A machine-learned model estimated all of the following values to approximate the stated functional; they are not calculations or measurements. Some random noise has been added.

For a system consisting of interstitial W next to interstitial W in CaF2 (Fm-3m), the surrogate HSE06 E_b (isolated defects minus complex) for neutral pair from neutral constituents is 0.5 eV.
For the association energy for neutral pair from neutral constituents (energy released on pairing) for Pt on Ge's site next to Ta on Si's site in zinc-blende SiGe (F-43m, an ordered alloy), the surrogate HSE06 value is 1.89 eV.
The surrogate r2SCAN value of the dopant segregation energy (best interface site relative to the semiconductor interior, negative if the interface is preferred) for one scandium atom in an interstitial position at the interface of Cu (fcc) on Si(100) (remark: an idealized interface) is about -2.1 eV.
For Sc on La's site next to interstitial Ti in hexagonal La2O3 (P-3m1), the binding energy (positive if they attract) (between neutral defects) expected from surrogate HSE06 is 1.8 eV.
At the surrogate HSE06 level, the stepwise interstitial binding energy for a vacancy decorated with one Zn on adjacent substitutional sites in diamond cubic Si (Fd-3m) after capturing an interstitial copper atom (remark: all defects neutral) is about 3.5 eV.
For a vacancy whose nearest neighbours include one Sn in Ge with an interstitial fluorine atom attached (remark: all defects neutral), the interstitial trapping energy at the surrogate HSE06 level of theory is about 1.8 eV.
For oxygen-site chlorine paired with a sodium interstitial defect in bromellite (BeO), the surrogate HSE06 Eb for neutral pair from neutral constituents (positive if bound) is -0.4 eV.
[surrogate r2SCAN] The interface segregation energy for interstitial zirconium at the interface between Er₅Si₃ (Mn5Si3 type) and SiGe(100) (remark: an idealized interface) is -2.8 eV.
Modelling the Os(0001)/wurtzite-type ZnO(101̄0) junction incorporating 9.9 atoms of oxygen per square nanometre (remark: not checked against measurements) with surrogate r2SCAN, one finds that the relaxed work of adhesion is 0.09 J/m2.
Property: interstitial binding energy (relative to the existing neutral cluster and a distant neutral interstitial, positive if bound); system: diamond cubic elemental silicon (Fd-3m) containing interstitial tantalum attached to a single N3V defect; surrogate HSE06 value: about 1.76 eV.
The surrogate HSE06 result for the pair binding energy for neutral pair from neutral constituents (positive = bound) of the (Na_{i}–Bi_{Ge}) defect complex in zinc-blende Si0.5Ge0.5 (ordered mixed crystal) is 0.3 eV.
Here the total binding energy (neutral cluster relative to all its separate neutral parts, positive if bound) for a single ZnC3V defect in elemental silicon (Si) is given by surrogate HSE06 as 3.6 eV.
The predicted interface segregation energy for interstitial oxygen at the interface of Ge(100) with an overlayer of W (remark: an idealized interface), using surrogate r2SCAN, is -0.42 eV.
Q: What is the surrogate HSE06 binding energy (neutral pair from neutral constituents, isolated defects minus complex) for the Ru<sub>i</sub>-Sb<sub>Ge</sub> associate in germanium? A: about 0.50 eV.
At the surrogate r2SCAN level, the best-site segregation energy for arsenic at a site normally held by Si located at the Si(100)/NbGe₂ (CrSi2 type) boundary (remark: an idealized interface) is -1.0 eV.
Surrogate HSE06 vacancy-dopant cluster binding energy (amount by which the neutral cluster lies below all its isolated neutral parts) for a single S2Ga2V defect in diamond cubic Si (Fd-3m): about 7.86 eV.
